A fitted model's guesses for known or invented materials

| Compound | Symmetry | System | Functional | Remark | Result |
|---|---|---|---|---|---|
| NbYO₄ | Pna2₁ | Nb_Y | ML-r2SCAN with HSE06 band edges | further charges may be stable | transition level above valence band (+1/0) 4.18 eV |
| Sc₂MgGaN | P4/mmm | (112) slab | ML-DFT-r2SCAN | - | surface energy 1.69 J/m² |
| Li₂PbZr₃N₄ | R-3m | - | ML-DFT-r2SCAN | - | estimated band gap 0.00 eV |
| Hf₁₈ZrNb₃Al₂ | Cm | (001) slab | ML-r2SCAN+rVV10 | - | work function 3.91 eV |
| amorphous Ga60Si33Ta7 oxide | - | - | ML-DFT-r2SCAN | a learned potential made the glass | formation energy -2.57 eV/atom |
| Ag₇PSe₆ argyrodite | - | Agᵢ diffusion, ion charge: 2, path: the easiest | ML-HSE06 on a learned potential's paths | - | migration barrier 0.20 eV |
| InAsP (P fraction 0.625)/AlAs interface, coherently strained to (001)-oriented InP | - | - | ML-HSE06+SOC | this method failed a lab check | hole barrier from the first layer into the second 0.18 eV |
| elemental rhodium | Fm-3m | single manganese impurity atom | ML-DFT-r2SCAN | - | heat of solution from its element -0.84 eV |
| RbGaSn₃ | I4mm | (100) slab | ML-DFT-r2SCAN | - | work function 3.46 eV |
| Sc₁₅Al₃Re₂O₅ | Cm | - | ML-DFT-r2SCAN | - | estimated band gap 0.00 eV |
| CdAl₂Te₄ | I-4 | Co_Al, in the growth that favours it most | ML-r2SCAN+rVV10 with HSE06 band edges | further charges may be stable | formation energy with Fermi level in mid gap 0.65 eV |
| Cs₂Li₂CoO₄ | P-1 | Cs–Li antisite pair, charge: 0 | ML-DFT-r2SCAN | - | energy to exchange two nearby atoms 2.28 eV |
| strontium dialuminate | Pmn2₁ | at 300 K | ML-DFT-r2SCAN | - | isotopically pure lattice thermal conductivity 2.25 W/(m K) |
| tetragonal Pb₂ZrTiO₆ (100) [perovskite (110)] covered by cubic Si (100) | - | - | ML-r2SCAN+rVV10 | this method failed a lab check | work of separation 1.98 J/m² |
| Zr₃MoN₆ | P2₁/m | - | ML-DFT-r2SCAN | - | energy of formation -1.34 eV per atom |
| Mn₃AuPd₂ | P-3m1 | (11-20) slab | ML-DFT-r2SCAN | - | work function 4.41 eV |
| β-Al₁.₂₅In₀.₅Ga₀.₂₅O₃/β-Al₀.₅In₀.₂₅Ga₁.₂₅O₃ interface, coherently strained to (−201)-oriented β-Al₀.₂₅Ga₁.₇₅O₃ | - | - | an ML model of a dielectric-dependent hybrid+SOC | this method failed a lab check | electron barrier from the first layer into the second -0.33 eV |
| Zr₄GaSb | C2/c | - | ML-DFT-r2SCAN | - | estimated band gap 0.00 eV |
| MnSn₃S₆ | Pmma | migration of the sulfur vacancy, path: the easiest | ML-r2SCAN on a learned potential's paths | - | migration barrier 0.84 eV |
| SmCu2As2 | P4/nmm | - | ML-DFT-r2SCAN | - | resistivity at 300 K 23.8 μΩ cm |
| a-Sn₀.₈₃Si₀.₁₇O₂ | - | - | ML-r2SCAN+rVV10 | a learned potential made the glass | density 5.83 g/cm³ |
| K₀.₅Ag₀.₅NbO₃/CaZr₀.₇₅Ti₀.₂₅O₃ interface, coherently strained to (001)-oriented GdScO₃ | - | - | an ML model of a dielectric-dependent hybrid+SOC | this method failed a lab check | hole barrier from the first layer into the second 0.71 eV |
| Ca₇Pt₅ | P-6m2 | - | ML-DFT-r2SCAN | - | shear modulus 23.9 GPa |
| NaLi₇Pd₇PtC₁₆O₄₈ | Cm | - | ML-r2SCAN+U | - | mean electron mass 7.1 electron masses |